Neural-network predictions for known or invented materials (not calculations)

Q: What does ML-DFT-r2SCAN give for Y2Pt4AuGe3 (space group P-4m2)?
A: The plasma energy in r2SCAN is 4.3 eV.

Q: What does ML-DFT-r2SCAN give for Y2PtGa3 (space group Pmm2, #25)?
A: The plasma frequency is 4.3 eV.

Q: What does ML-DFT-r2SCAN give for LaGa6Pb2 (space group C2/m, #12)?
A: The plasma frequency is 4.8 eV.

Task: estimate the ML-DFT-r2SCAN result for Ta2Ru5SnGe2 (space group P4/mbm, #127).
Answer: plasma frequency 2.8 eV

Q: What does ML-DFT-r2SCAN give for La12Co6Au (space group Im-3)?
A: The plasma frequency is 2.0 eV.

Task: estimate the ML-DFT-r2SCAN result for CeRh2Au (space group P4/mmm, #123).
Answer: plasma frequency 4.3 eV

Task: estimate the ML-DFT-r2SCAN result for MoPd4Cu (space group Pmmm).
Answer: plasma frequency 5.4 eV

Task: estimate the ML-DFT-r2SCAN result for Ba6Sr4Ca6Ga5Pt9 (space group P6/mmm, #191).
Answer: plasma frequency 1.9 eV

Task: estimate the ML-DFT-r2SCAN result for FePt4Pd (space group P4/mmm, #123).
Answer: plasma frequency 6.6 eV

Task: estimate the ML-DFT-r2SCAN result for La2Pt4GeSi3 (space group C2/m, #12).
Answer: plasma frequency 4.2 eV

Q: What does ML-DFT-r2SCAN give for La6ZnIn (space group I4/mmm, #139)?
A: The plasma frequency is 2.6 eV.

Task: estimate the ML-DFT-r2SCAN result for Dy7Sc8InCu4Rh14 (space group P4/mmm, #123).
Answer: plasma frequency 3.5 eV

Q: What does ML-DFT-r2SCAN give for Ti2Pd2CuZn (space group Ibam)?
A: The plasma frequency is 2.9 eV.

Q: What does ML-DFT-r2SCAN give for Zr2Co2Al (space group Cmmm, #65)?
A: The plasma frequency is 3.2 eV.

Q: What does ML-DFT-r2SCAN give for ZrTiZn2 (space group P4/mmm, #123)?
A: The plasma frequency is 2.3 eV.

Q: What does ML-r2SCAN+U give for Ru3O5F (space group P-1)?
A: The plasma frequency is 1.4 eV.